Estimates, from a fitted model

# ML-estimated band gap [eV]; ML-estimated rigidity modulus [GPa]; ML-estimated highest optical phonon frequency [cm⁻¹]; ML-estimated volume per atom [Å³]
BiNa(IO₄)₂: 3.12, 26, 795, 14.51
AlOAsSe₂ (No. 129): 2.13, 15, 778, 22.9
BaAu₂Se₂: 2.19, 10, 216, 28.1
Sn₀.₀₂Pb₀.₉₇Se₀.₉₈S₀.₀₃: 0.21, 26, 51.0, 28.6
LiSmYVS6: 1.02, 28, 443, 20.2
Sc₀.₈Lu₀.₂CuO₂: 3.81, 48, 718, 13.08
SnSe₀.₆₀₃Te₀.₀₆₇S₀.₃I₀.₀₃: 0.86, 17, 239, 27.1
LaPS₄ (No. 14): 3.60, 19, 577, 24.1